Rough figures, taken from calculations and perturbed at random

| Crystal | Symmetry | Case | Functional | Remark | Result |
|---|---|---|---|---|---|
| 4H-CSi | P63mc | complex of a boron substitutional on silicon and a scandium substitutional on silicon | approximate HSE06 | - | acceptor level (-/0) above Ev 0.81 eV |
| α-quartz SiO2 | P3221 | S on O's site next to a vacancy of Si | approximate HSE06 | - | transition level (2-/0) above Ev 5.06 eV |
| polar orthorhombic HfO2 | Pca21 | complex of an aluminum substitutional on hafnium and a zirconium substitutional on hafnium | approximate HSE06 | - | acceptor level (-/0) above Ev 0.94 eV |
| cubic Y2O3 | Ia-3 | vacancy of O next to a vacancy of Y | approximate HSE06 | the host may rearrange around v_O–v_Y(+3); the host may rearrange around v_O–v_Y(+2) | triple donor level (2+/3+) above Ev 1 eV |
| monoclinic O2Zr | P21/c | complex of a vacancy on the oxygen sublattice and interstitial hydrogen | approximate HSE06 | the atom fills the vacancy | acceptor level (-/0) above Ev 5.27 eV |